Machine-learning estimates for real and hypothetical materials.

According to ML-DFT (r2SCAN), YMg5Ag (Cmcm) has a bulk resistivity times mean free path along the axis where the product is largest of 26.6 ×10⁻¹⁶ Ω m².
According to ML-r2SCAN with HSE06's shift, amorphous Al0.55Zr0.34Ca0.11O0.41N0.8 (remark: a learned potential made the glass; this method failed a lab check) has a refractive index n at λ = 633 nm of 2.275.
At the ML-DFT (r2SCAN) level, Ga13Co4 (C2/m, no. 12) shows an average elastic wave velocity vm of 3.13 km/s.
According to ML-DFT (r2SCAN), CoAg5SbSe10 (Fmmm) has an opaque-surface solar absorptance α_sol of 49.2 %.
According to ML-DFT (r2SCAN), VBr2·2H2O(1 0 -1) surface (C2/m, no. 12) has a scalar surface stress ½ Tr f (positive if tensile) of 0.23 N/m.
According to ML-DFT (r2SCAN), Al2CuIr2CrCo2 (P-4m2, no. 115) has a d ln μ/d ln V of the magnetic moment μ of 1.22.
According to ML-r2SCAN with HSE06 band edges, hydrogen in an interstitial position in Pb2AgGa5S10 (P-6m2, no. 187) (in the growth that favours it most) (remark: further charges may be stable) has a defect formation energy at the valence band maximum (q = +1) of -0.08 eV.
At the ML-DFT (r2SCAN) level, GaCr2Ge (P4mm, no. 99) shows an electrical resistivity times electron mean free path (ρ·λ) for transport along the best axis of 17.0 ×10⁻¹⁶ Ω m².